# Machine-learning estimates for known or invented materials (not first-principles results)

Within ML-DFT (r2SCAN), a (1 1 0) slab of Zr₃YON₃ (Pm3̄m, No. 221) is found to have an adsorption energy of CO by r2SCAN of -1.84 eV.

The (001) surface of NaBeAs (P4/nmm) was studied in ML-DFT (r2SCAN), where its adsorption energy of CH3 by r2SCAN equals 1.68 eV.

Within ML-DFT (r2SCAN), the (10-12) surface of SmAuGe (P63mc) is found to have an adsorption energy of O by r2SCAN of -2.02 eV.

Within ML-RPBE, a (1 5 1) slab of Au₅Ag₆ (C2/m, No. 12) is found to have an adsorption energy of H by RPBE of 0.23 eV.

Within ML-RPBE, a (1 1 2) slab of ordered K₀.₅Na₀.₅As (P4/nmm, No. 129) is found to have an adsorption energy of N by RPBE of 1.47 eV.

Within an ML model of the study of adsorption in HSE06+D4 (starting from r2SCAN's structures), a (1 1 2) slab of Pt₆InZn₃AlCa₂ (P4/mmm, No. 123) is found to have an adsorption energy of H by HSE06+D4 of -0.70 eV.

Within an ML model of the study of adsorption in HSE06+D4 (starting from r2SCAN's structures), a (0001) slab of Mn₂Sr₃O₈ (R3̄m, No. 166) is found to have an adsorption energy of F by HSE06+D4 of 0.58 eV.

Within ML-RPBE, the (011) surface of PdSb4 (P21/c) is found to have an adsorption energy of HCOO by RPBE of -0.36 eV.

A (1 0 0) slab of BiIn₄Te₃ (I4/mmm, No. 139) was studied in ML-RPBE, where its adsorption energy of CO by RPBE equals 0.00 eV.

A (112̄0) slab of Hg₂Ti₁₂Ba₄O₉ (R3m, No. 160) was studied in ML-RPBE, where its adsorption energy of H by RPBE equals -0.83 eV.

Within ML-DFT (r2SCAN), a (101̄0) slab of Os₃Cu₁₀ (P6₃/m, No. 176) is found to have an adsorption energy of CO by r2SCAN of -1.85 eV.

A (1 3 0) slab of AlInZnSe₄ (Immm, No. 71) was studied in ML-BEEF-vdW, on RPBE's structures, where its adsorption energy of H by BEEF-vdW equals 0.34 eV.